# A fitted model's guesses for possibly hypothetical materials (not simulated directly)

Calculations on a dilute Ga dopant in molybdenum with ML-DFT-r2SCAN yield a heat of solution ΔH_sol from the pure element of -0.2 eV.